Machine-learning estimates, not calculations

Within ML-r2SCAN+rVV10, cubic RuS₂ (100) deposited on tetragonal AgAuF₄ (100) is found to have a work of separation (WoS) of 0.92 J m-2. Within ML-r2SCAN+rVV10, cubic BaSnO₃ (110) deposited on rhombohedral NaTmS₂ (101̄4) is found to have a work of separation (WoS) of 0.89 J m-2. β′-TaRu (101) deposited on rock-salt KH (100) was studied in ML-r2SCAN+rVV10 (remark: this method failed a lab check: work of separation), where its work of separation (WoS) equals 1.15 J m-2. cubic CuI (110) deposited on rhombohedral Sr₂NBr (101̄4) was studied in ML-r2SCAN+rVV10, where its work of separation (WoS) equals 0.64 J m-2.